Within ML-DFT-r2SCAN, the Cu–La antisite pair in lanthanum copper oxysulfide (LaCuOS) (space group P4/nmm, #129) (charge: 0) is found to have a formation energy of a close antisite pair of 6.7 eV. Within ML-DFT-r2SCAN, the Au–Mg antisite pair in Au2Mg (space group R32, #155) (charge: 0) is found to have a formation energy of a close antisite pair of 1.0 eV. Within ML-DFT-r2SCAN, the Cr–La antisite pair in C3Cr2La2 (space group C2/m, #12) (charge: 0) is found to have a formation energy of a close antisite pair of 4.4 eV. The Ni–W antisite pair in NiO7W2 (space group Pa-3, #205) (charge: 0) was studied in ML-DFT-r2SCAN, where its formation energy of a close antisite pair equals 4.5 eV. The Y–Hf antisite pair in HfN4Y4 (space group R-3m, #166) (charge: 0) was studied in ML-DFT-r2SCAN, where its formation energy of a close antisite pair equals 0.1 eV. Within ML-DFT-r2SCAN, the In–Y antisite pair in InLa6O18Sc2Y3 (space group C222_1, #20) (charge: 0) is found to have a formation energy of a close antisite pair of 0.2 eV. Se and Y on each other's sites in YAlSe2 (space group R-3m) (charge: 0) was studied in ML-DFT-r2SCAN, where its formation energy of a close antisite pair equals 4.8 eV. The Am–Pt antisite pair in AmO6PtSr2 (space group P2_1/c, #14) (charge: 0) was studied in ML-DFT-r2SCAN, where its formation energy of a close antisite pair equals 1.5 eV. The Sc–Zr antisite pair in B8Sc3Zr (space group P6/mmm, #191) (charge: 0) was studied in ML-DFT-r2SCAN, where its formation energy of a close antisite pair equals 0.1 eV. Within ML-DFT-r2SCAN, the K–Re antisite pair in potassium perrhenate (KReO4) (space group P2_1/c, #14) (charge: 0) is found to have a formation energy of a close antisite pair of 6.0 eV. The Nb–In antisite pair in InNb3Sc2 (space group P4/mmm, #123) (charge: 0) was studied in ML-DFT-r2SCAN, where its formation energy of a close antisite pair equals 0.7 eV. Within ML-DFT-r2SCAN, the Ga–Cu antisite pair in Cu3Ga5S8Se (space group I-42d, #122) (charge: 0) is found to have a formation energy of a close antisite pair of 0.8 eV. Within ML-r2SCAN+rVV10, the Ac–Ge antisite pair in Ac2Ge3Te6 (space group R3m, #160) (charge: 0) is found to have a formation energy of a close antisite pair of 0.4 eV. Within ML-DFT-r2SCAN, the Zr–Nb antisite pair in NbTaZr (space group Imma, #74) (charge: 0) is found to have a formation energy of a close antisite pair of 0.2 eV. Within ML-DFT-r2SCAN, Gd and Y on each other's sites in GdY7O12 (space group I212121) (charge: 0) is found to have a formation energy of a close antisite pair of -0.1 eV. The Mo–La antisite pair in La2Mo2O7 (space group I4_1/a, #88) (charge: 0) was studied in ML-r2SCAN+U, where its formation energy of a close antisite pair equals 3.0 eV.